Predictions of a model fitted to DFT for materials that may not exist:

ML-r2SCAN meta-GGA run on interface between Ti2Cu3 and 6H-SiC (0001) finished: interface energy = 1.12 J/m²
ML-r2SCAN meta-GGA run on Ni on β-Ga2O3(100) finished: interface energy = 2.18 J/m²
ML-r2SCAN meta-GGA run on Hf3Rh5 on Ge(110) finished: interface energy = 0.62 J/m²
ML-r2SCAN meta-GGA run on Ti3Pt on N-terminated diamond(111) finished: interface energy = 3.26 J/m²
ML-r2SCAN meta-GGA run on interface between nickel monosilicide and aluminum nitride (0001) finished: interface energy = 2.16 J/m²
ML-r2SCAN meta-GGA run on interface between chromium monoboride and cadmium sulfide (0001) finished: interface energy = 1.81 J/m²
ML-r2SCAN meta-GGA run on Al on InGaP2(110) finished: interface energy = 0.39 J/m²
ML-r2SCAN meta-GGA run on interface between TiZn3 and boron phosphide (110) finished: interface energy = 1.22 J/m²